* SrZrSeO6 (P312), at 300 K: ML-r2SCAN+U lattice thermal conductivity including grain-boundary scattering (100 nm grains) 3.51 W/(m K)